Surrogate-model predictions

{"compound": "monoclinic HfO2", "system": "extra O atom between lattice sites and the Mo_Hf substitutional defect side by side", "method": "ML-HSE06", "remark": "shallow levels aren't counted", "E_C − ε(+2/0) [eV]": 3.96}
{"compound": "θ-Al2O3", "system": "Te at a site normally held by O with C at a site normally held by O as its nearest neighbour", "method": "ML-estimated HSE06", "remark": "shallow levels aren't counted", "transition level below conduction band (-1/-2) [eV]": 1.63}